Surrogate-model predictions

[ML-predicted HSE06] zinc-blende GaP, complex of W on the Ga site and a Zn_Ga substitution: binding energy (Fermi level at mid-gap) = 0.41 eV